Neural-network predictions for known or invented materials (not simulated directly).

[ML-r2SCAN+rVV10] As14Se86 glass (remark: a learned potential made the glass): density ρ = 4.3 g/cm³